{"formula": "Y24Se32Br7Cl", "sg": "C2/m", "xc": "ML-r2SCAN meta-GGA", "wavenumber of the highest-lying longitudinal polar phonon [cm⁻¹]": 266}
{"formula": "Na3OI", "sg": "P63/mmc", "xc": "ML-HSE06 hybrid DFT", "sub-bandgap reflectance": 0.08}